Compound & Symmetry & Theory & Static relative permittivity \\
\hline
ReSi3P3 & Pm & ML-r2SCAN & 17.1 \\
MgHg3As16 & P-1 & ML-r2SCAN & 18.6 \\
MnZrF6 & C2/m & ML-r2SCAN+U and HSE06 & 7.1 \\
Ca2Ni3O8 & C2/m & ML-r2SCAN & 11.9 \\
Fr$_3$TlZn$_2$F$_8$ & I4/mmm & ML-r2SCAN & 13.3 \\
BiGa$_2$Te$_4$ & P4/nnc & ML-r2SCAN & 19.4 \\
Na$_2$Cd$_3$SnO$_6$ & C2/m & ML-r2SCAN and HSE06 & 11.5 \\
Ta$_3$Rh$_2$PtAl$_2$Sb & I$\bar{4}$m2 & ML-r2SCAN and r2SCAN+rVV10 & 24.8 \\
KLiY$_2$O$_4$ & Cmcm & ML-r2SCANh & 13.5 \\
AgPS$_3$ & C2/m & ML-r2SCAN & 9.3 \\
CsNaSiS$_3$ & P2$_1$/m & ML-r2SCAN+rVV10 and HSE06 & 6.8 \\
Ra$_2$NaLiY$_2$Se$_6$ & C2/m & ML-r2SCAN and r2SCAN+rVV10 & 14.7 \\
Mg$_2$AsSe$_2$ & C2/m & ML-r2SCAN and r2SCAN+rVV10 & 13.8 \\
TiPb$_6$F$_{16}$ & C2/c & ML-r2SCAN and r2SCAN+rVV10 & 31.7 \\
Cu$_2$Ga$_2$Te$_3$Se & C2 & ML-r2SCAN & 13.2 \\
FeMnTeO$_6$ & P312 & ML-r2SCAN+U and HSE06 & 16.3 \\